| Compound | Symmetry | Case | Method | Remark | Result |
|---|---|---|---|---|---|
| Fm-3m PbTe (110)/P-3m1 SrMg2As2 (0001) heterostructure | - | - | ML-r2SCAN+rVV10 with HSE06 band edges | - | ΔEv (PbTe relative to SrMg2As2) -0.11 eV |
| monolayer α-In2Se3 (octahedral In down)/HfSiS | - | - | ML-r2SCAN+rVV10 with HSE06 band edges | this method failed a lab check | Schottky barrier Φn -0.21 eV |
| Mg2B24C | P-4n2, no. 118 | P replacing C (P_{C}), in the growth that favours it most | ML-r2SCAN with HSE06 band edges | further charges may be stable | formation energy ΔEf with the Fermi level at the center of the bandgap 1.47 eV |
| ordered Cs2.5Li0.5PbF5 | C2/m, no. 12 | - | ML-r2SCAN+rVV10 | - | mh 2.71 m₀ |
| amorphous SiO2/HfO2 with an oxide layer of 50% B and 50% Sm | - | - | ML-DFT (r2SCAN) | a learned potential made the glass; this method failed a lab check; the HfO2 is largely crystalline | gate threshold voltage shift -0.336 V |
| RbLiMoO4 | Cc, no. 9 | Sn replacing O (Sn_{O}) | ML-hybrid DFT (HSE06) | further charges may be stable | trap level Et − Ev (-/0) 4.76 eV |
| Rb4Sc2O5(10-1) | C2/c, no. 15 | from the bulk band edges | ML-hybrid DFT (HSE06) | - | ionization potential 4.02 eV |
| Pb(111) on WO3(−101) (monoclinic tungsten trioxide structure) | - | - | ML-r2SCAN+rVV10 | this method failed a lab check | ideal work of separation 0.51 J/m^2 |
| GaZrSe | P4/nmm | - | ML-r2SCAN+rVV10 | - | E_form -1.09 eV per atom |
| RbBrCl4 | C2/c | - | ML-hybrid DFT (HSE06) | - | estimated VBM–CBM gap 3.63 eV |
| K2NiF4-type Ba2ZrS4 | - | antisite Zr on the S sublattice (Zr_{S}) | ML-r2SCAN with HSE06 band edges | further charges may be stable | trap level Et − Ev (-/0) 1.89 eV |
| LaNb2V4O11(-112) | P-1, no. 2 | - | ML-r2SCAN+U | - | ionization potential 3.83 eV |